Learned estimates of DFT results for materials that may not exist:

According to ML-r²SCAN, rock-salt BiNd has a phonon-limited resistivity at 300 K of 26.7 μΩ cm.

According to ML-r²SCAN, Pr₄Ga₇Ge₈Pd [I4̄m2] has a phonon-limited resistivity at 300 K of 56 μΩ cm.

At the ML-GGA-PBEsol level, Ta₁₁Ce₂Si₄S₁₂ [P2/m] shows a phonon-limited resistivity at 300 K of 89 μΩ cm.

At the ML-r²SCAN level, YB2 [P6/mmm] shows a phonon-limited resistivity at 300 K of 14.6 μΩ cm.